Surrogate-model predictions

Formula; Method; Remark; Work of separation [J/m^2]
Nb(110)/SrPd2(110); ML-predicted r2SCAN+rVV10; -; 3.2
Fm-3m Co(111) on Pm-3m MgAu(110); ML-predicted r2SCAN+rVV10; -; 2.8
Mo2GaC(0001)/Pd3S(111); ML-predicted r2SCAN+rVV10; -; 4.1
Al3Sc(111)–SrMoO3(110) interface; ML-predicted r2SCAN+rVV10; this method has passed no lab check, and failed one on pairs that react; 1.9